BeS(110) (F-43m) on a Ge(111) (Fd-3m) substrate, fit 2 was studied in ML-r²SCAN+rVV10 with HSE06 band edges, where its barrier height for holes going from BeS to Ge equals -2.61 eV.
I4/mmm Ca4As2O(001) on P63/mmc BN(0001) was studied in ML-r²SCAN+rVV10 (remark: this method failed a lab check), where its ideal work of separation (W_sep) equals 0.37 J/m^2.
A pair of Ga_Zn and Zn_Ga antisite defects in La2AuZn4Ga3 [No. 115] (charge: 0) was studied in ML-r²SCAN, where its swap energy ΔE_swap for two nearby atoms equals -0.11 eV.
Within ML-r²SCAN, the (112) surface of CaZr(AsO4)2 [I-4m2] (from the bulk band edges) is found to have an IP of 7.54 eV.